Estimates, from a fitted model

For each compound: ML-estimated band-gap energy [eV]; ML-estimated Debye temperature [kelvin]; ML-estimated formation enthalpy [eV per atom]; ML-estimated thermal conductivity [W/m·K]
Tl₄Se₁₁Sb₂: 1.1 138 -0.24 0.57
K₂Bi₄O₇: 2.7 199 -1.41 1.55
BaCuSb0.85Bi0.15Se3: 1.3 194 -0.95 0.52
LaH₀.₉₂I₁.₈O₀.₂ (P6₃/mmc): 3.9 161 -1.74 1.69
Li₂Fe(WO₄)₂: 2.1 402 -2.23 2.53
Pb₀.₅Hg₀.₅I₂: 2.5 94.4 -0.45 0.320
TiCuTe₂: 0.37 207 -0.58 1.83
Cs₃Cr₂As₃S₁₂: 1.5 189 -0.72 0.88
SnAu2S2: 1.2 159 -0.26 1.34
BaAl2Se2.4Te1.6: 3.1 201 -1.37 1.15
Ti₀.₁₅Li₀.₈₅B₃: 1.3 1007 -0.36 21.2
Ge₀.₃₈TePb₀.₆₂: 0.47 161 -0.30 0.76
Si₂H₈PdF₄: 5.4 244 -1.02 1.61
RbCo₃S₅: 1.0 285 -0.66 2.97
ZrTe₀.₆Se₁.₄: 0.56 205 -1.36 3.03
SrPCl₃: 3.8 200 -1.88 0.84
Be₃Al₂Si₆S₁₈: 4.3 392 -1.00 2.66
KNdGeO₄: 5.3 379 -2.77 2.35
Gd₀.₀₅P₀.₉₅As₀.₉₂₇: 0.9 286 -0.10 4.07
CaFe₄CuO₈: 1.7 486 -1.84 4.29
In0.86Co0.14N: 1.2 385 -0.10 15.2
CsHoSe₂: 3.0 204 -1.99 1.64
CrSe3: 0.51 228 -0.49 2.48
BaFe2Te3: 0.06 169 -0.74 1.43